# ML estimates (not first-principles results)

Al₈P₆Te₃ [P3m1] | ML-r2SCAN | mean linear CTE at 300 K: 5 ppm/K
potassium trivanadate (KV₃O₈) [P2₁/m] | ML-r2SCAN, quasi-harmonic to first order | mean linear thermal expansion coefficient at 300 K from r2SCAN: 16 ppm/K
Sr₂RuC₂ [P3̄m1] | ML-r2SCAN, quasi-harmonic to first order | mean linear thermal expansion coefficient at 300 K from r2SCAN: 9 ppm/K
Y₄HfMnGe₁₂ [I4₁/amd] | ML-r2SCAN, quasi-harmonic to first order | mean linear thermal expansion coefficient at 300 K from r2SCAN: 15 ppm/K
PrMn₄Al₈Ru₁₀Pt₂ [R3̄m] | ML-r2SCAN, quasi-harmonic to first order | mean linear thermal expansion coefficient at 300 K from r2SCAN: 8 ppm/K
ordered Ti₅Ge₁.₅Si₁.₅ [P6̄2m] | ML-r2SCAN, quasi-harmonic to first order | mean linear thermal expansion coefficient at 300 K from r2SCAN: 8 ppm/K
Ti5Co2Zn4 [Pbam] | ML-r2SCAN, quasi-harmonic to first order | mean linear thermal expansion coefficient at 300 K from r2SCAN: 11 ppm/K
BeCuSnPbO4 [I-42m] | ML-r2SCAN, quasi-harmonic to first order | mean linear thermal expansion coefficient at 300 K from r2SCAN: 11 ppm/K